To the reader: each result here is what a machine-learned model estimates the named functional would give, not a calculation or measurement. Some random noise has been added.

Based on estimated r2SCAN meta-GGA, the segregation energy per atom (most stable interface position minus a position inside the semiconductor) for the boron interstitial at the interface of Ir on Ge (001) (remark: an idealized interface) is estimated at -2.83 eV.
Turning to the niobium interstitial in the interfacial region of Os/Si (110) (remark: an idealized interface), the estimated r2SCAN meta-GGA best-site segregation energy amounts to -1.8 eV.
Method: estimated r2SCAN meta-GGA; property: interfacial segregation energy (energy at the preferred interface site, taking the semiconductor interior as zero); structure: the zirconium interstitial at the Ge (001) face beneath a layer of PdSi (MnP type) (remark: an idealized interface); value: -3.0 eV.
Estimated r2SCAN meta-GGA predicts the segregation energy (best interface site versus semiconductor bulk, negative values favour pile-up) for interstitial vanadium at the interface of Si (111) with an overlayer of Zr5Si3 (remark: an idealized interface) to be -3.3 eV.
With exchange and correlation described by estimated r2SCAN meta-GGA, the segregation energy per dopant atom for a single sodium interstitial placed at the Sb-on-Ge (001) interface (remark: an idealized interface) is -2.4 eV.
Modelling the N_i defect at the plane of contact between Cu2As and Si (001) (remark: an idealized interface) with estimated r2SCAN meta-GGA, one finds that the interface segregation energy (lowest-energy interface site minus semiconductor bulk site) is about 0.1 eV.
The interface segregation energy (lowest-energy interface site minus semiconductor bulk site) that estimated r2SCAN meta-GGA assigns to beryllium substituting for Si at the interface of PtTe2 (relaxed from COD 1537197) on Si (110) (remark: an idealized interface) is -1.8 eV.
Method: estimated r2SCAN meta-GGA; property: minimum segregation energy (interface minus semiconductor interior, at the most favourable site); structure: the V3Ge/SiGe (110) interface with gallium substituting for Si (remark: an idealized interface); value: -0.11 eV.
Note that the estimated r2SCAN meta-GGA segregation energy for the a-Si0.7Ge0.3O2/Si (001) heterointerface hosting interstitial nitrogen (remark: an idealized interface; a learned potential made the glass) is about -3.6 eV.
In the estimated r2SCAN meta-GGA description of an interface between NbCr2 and Si (001) containing a substitutional tellurium atom (remark: an idealized interface), the solute segregation energy (energy with the dopant at its preferred interface site less that with it in the semiconductor) is -2.1 eV.
Note that the estimated r2SCAN meta-GGA interfacial segregation energy for the Ti_i defect at the plane of contact between Tl and Si (001) (remark: an idealized interface) is -0.4 eV.
Evaluating the best-site segregation energy for an interface between WGe2 (MoSi2 type) and Si (111) containing nitrogen substituting for Si (remark: an idealized interface) with estimated r2SCAN meta-GGA gives about -1.7 eV.
If estimated r2SCAN meta-GGA is used for a single silver interstitial at the interface of WNi4 on Si (111) (remark: an idealized interface), the resulting segregation energy (minimum dopant energy over interface sites minus its energy within the semiconductor) is -2.25 eV.
If estimated r2SCAN meta-GGA is used for an interstitial titanium atom located at the Si (001)/a-SnO2 boundary (remark: an idealized interface; a learned potential made the glass), the resulting segregation energy (minimum dopant energy over interface sites minus its energy within the semiconductor) is -2.8 eV.
